These calculated values have been blurred a little, so none is exact

The first-neighbour pair formed by the Te_Sb substitutional defect and Te at a site normally held by Sb in zinc-blende GaSb was studied in approximate HSE06, where its binding energy (positive if they attract) (Te_Sb(+1) + Te_Sb(+1) → Te_Sb–Te_Sb(+2)) equals -0.3 eV.

The N-on-O substitution as a nearest neighbour of substitutional Mg on the Ti site in anatase TiO2 was studied in approximate HSE06, where its neutral binding energy equals 3.27 eV.

Sc on Hf's site next to a vacancy of O in monoclinic HfO2 was studied in approximate HSE06, where its fixed-charge binding energy for Sc_Hf(-1) + v_O(+2) → Sc_Hf–v_O(+1) equals 1.15 eV.

The F_O-Hf_In pair in crystalline InGaZnO4, with Ga and Zn ordered in rows was studied in approximate HSE06, where its pair binding energy at total charge +2 equals -0.21 eV.

Within approximate HSE06, N on Te's site next to N on Te's site in ZnTe (space group F-43m) is found to have a binding energy (positive if they attract) (Fermi level at the conduction band's bottom) of -0.62 eV.

Substitutional Sr on the La sublattice paired with the O vacancy in rhombohedral LaAlO3 was studied in approximate HSE06, where its binding energy of the complex formed via Sr_La(-1) + v_O(0) → Sr_La–v_O(-1) equals -0.26 eV.

Substitutional Si on the Hf site directly beside Si on the Hf sublattice in HfSiO4 (space group I41/amd) was studied in approximate HSE06, where its energy released by the reaction Si_Hf(0) + Si_Hf(+1) → Si_Hf–Si_Hf(+1) equals 1.52 eV.

A Mg atom occupying an Al site paired with a V_Al vacancy in 2H-AlN was studied in approximate HSE06 (remark: Mg_Al–v_Al can rearrange into a lower defect; v_Al can rearrange into a lower defect), where its binding energy (positive if they attract) (Mg_Al(-1) + v_Al(-1) → Mg_Al–v_Al(-2)) equals 0.07 eV.